Estimated by a model fitted to DFT

ML-predicted HSE predicts that the Na(Hf)–V(Hf) center in monoclinic hafnium oxide in P2₁/c (remark: shallow levels aren't counted) has a (3-/5-) CTL above the VBM of 2.52 eV.